Calculated results with some random noise added

Task: estimate the approximate HSE06 hybrid DFT result for Cl on C's site in 4H-SiC (P63mc).
Answer: (2+/1+) defect level above the top of the valence band 2.08 eV

Task: estimate the approximate HSE06 hybrid DFT result for a substitutional Cl impurity at the O site next to a substitutional Zn impurity at the Ga site in β-Ga2O3.
Answer: complex binding energy for neutral pair from neutral constituents (> 0 is attractive) 4.29 eV

Q: What does approximate HSE06 hybrid DFT give for a vacancy on the O sublattice next to H at an interstitial site in monoclinic HfO2 (P2_1/c)?
A: The complex binding energy for (V(O)-H(i))^1- from V(O)^0 + H(i)^1- (> 0 is attractive) is 0.58 eV.

Task: estimate the approximate r2SCAN meta-GGA result for Sb diffusing interstitially in θ-Al2O3 (q = +5).
Answer: migration barrier E_m in the [0 1 0] direction 3.18 eV

Q: What does approximate HSE06 hybrid DFT give for a substitutional Zn impurity at the Ga site next to Li at an interstitial site in wurtzite GaN (P6_3mc)?
A: The complex binding energy for neutral pair from neutral constituents (> 0 is attractive) is 4.12 eV.

Task: estimate the approximate HSE06 hybrid DFT result for a substitutional Ge impurity at the Al site next to a vacancy on the Al sublattice in wurtzite AlN (P6_3mc).
Answer: (1+/0) defect level below the bottom of the conduction band 4.27 eV